Surrogate-model predictions

HfMo2(100) [Fd-3m]/YPt3(100) [Pm-3m] interface by ML-r²SCAN+rVV10 => interfacial work of separation 5.69 J m-2